Formula; Space group; Functional; Result
Al3Ga4Mg; P4/mmm; ML-r2SCAN; intraband plasma frequency 9.8 eV
Sn10Ga2Yb6LaCa; P4/mmm; ML-r2SCAN; intraband plasma frequency 3.8 eV
HfZrSnP; P-6m2; ML-r2SCAN; intraband plasma frequency 4.0 eV
MnNi3Al4; R-3m; ML-r2SCAN, from the Fermi surface; average Drude plasma frequency 4.7 eV
Pd2IrFe; I4/mmm; ML-r2SCAN; intraband plasma frequency 4.9 eV
Y5P4O; I4; ML-r2SCAN; ħω_p (r²SCAN) 3.2 eV
In2Sc2Zr3Ca; P-6; ML-r2SCAN; intraband plasma frequency 2.1 eV
Co6Zn45Be2Mg6Y; R-3m; ML-r2SCAN; intraband plasma frequency 3.1 eV
TiBa2As3; Cmcm; ML-r2SCAN+rVV10; intraband plasma frequency 2.3 eV
ordered V3Ga0.5Al0.5; Pm-3; ML-r2SCAN; intraband plasma frequency 2.4 eV
Mn4CoNiPdPt3; Cm; ML-r2SCAN; intraband plasma frequency 3.1 eV
Al4FeSc2Si2; I4/mmm; ML-r2SCAN; intraband plasma frequency 2.6 eV
CuAl2Ti12F; Imma; ML-r2SCAN; intraband plasma frequency 1.7 eV
VPd6Al; P4/mmm; ML-r2SCAN; intraband plasma frequency 3.2 eV
SnFeMg; P4/nmm; ML-r2SCAN; intraband plasma frequency 3.9 eV
Mg14AuBi; P-6m2; ML-r2SCAN; intraband plasma frequency 4.7 eV